This document contains no calculations or measurements, only machine-learned estimates of what each named method would give. Some random noise has been added.

The entry for the vanadium interstitial sitting between the Sn (white tin) film and the Si (001) surface (remark: an idealized interface) records the surrogate r2SCAN best-site segregation energy as -1.1 eV.
Note on carbon occupying one Ge site at the junction of BaSi and Ge (111) (remark: an idealized interface): segregation energy per dopant atom with surrogate r2SCAN is -0.2 eV.
Surrogate r2SCAN | the Ca5Si3/Ge (001) heterointerface hosting the tellurium-on-Ge substitution (remark: an idealized interface) | segregation energy per dopant atom | -2.43 eV
Within surrogate r2SCAN, the dopant segregation energy (best interface site relative to the semiconductor interior, negative if the interface is preferred) for aluminum at an interstitial site at the junction of ZrCu5 and Si (111) (remark: an idealized interface) comes to about -3.3 eV.
What does surrogate r2SCAN give for the bulk-to-interface segregation energy of the Y3Si5/Ge (111) heterointerface hosting antimony on the Ge sublattice (remark: an idealized interface)? -1.0 eV.
Within surrogate r2SCAN, the segregation energy (minimum dopant energy over interface sites minus its energy within the semiconductor) for TaGe2 on Si (110) with the vanadium interstitial at the interface (remark: an idealized interface) comes to -2.5 eV.
Based on surrogate r2SCAN, the bulk-to-interface transfer energy (dopant energy at the best interface site minus that in the semiconductor) for the RuO2/Si (110) interface with a single tin atom replacing Si (remark: an idealized interface) is estimated at about -0.39 eV.
Turning to one oxygen atom in an interstitial position at the junction of amorphous HfO2 and Si (001) (remark: an idealized interface; a learned potential made the glass), the surrogate r2SCAN dopant segregation energy (best interface site relative to the semiconductor interior, negative if the interface is preferred) amounts to about -1.03 eV.
Going by surrogate r2SCAN, the segregation energy per dopant atom for platinum at an interstitial site at the junction of amorphous Y2O3 and SiGe (001) (remark: an idealized interface; a learned potential made the glass) should be about -0.8 eV.
In the surrogate r2SCAN description of HfGe (FeB type) on Si (001) with arsenic occupying one Si site at the interface (remark: an idealized interface), the dopant segregation energy (best interface site relative to the semiconductor interior, negative if the interface is preferred) is -1.1 eV.
Turning to an extra molybdenum atom between lattice sites in the interfacial region of Nb3Ga2/Si (110) (remark: an idealized interface), the surrogate r2SCAN energy of segregation (dopant at the optimal interface site minus dopant in the semiconductor) amounts to -3.1 eV.
Entry for lithium at an interstitial site sitting between the HfGe film and the Si (110) surface (remark: an idealized interface): surrogate r2SCAN best-site segregation energy (interface minus semiconductor interior) = -0.5 eV.
We consider bismuth substituting for Si in the interfacial region of amorphous Nb0.9Ti0.1O2.45/SiGe (001) (remark: an idealized interface; a learned potential made the glass), for which the surrogate r2SCAN segregation energy (final minus initial energy as the dopant leaves the semiconductor interior for the best interface site) is about -1.5 eV.
The entry for cobalt at an interstitial site at the interface of Cr3Si (A15) on Si (001) (remark: an idealized interface) records the surrogate r2SCAN segregation energy (minimum dopant energy over interface sites minus its energy within the semiconductor) as -3.1 eV.
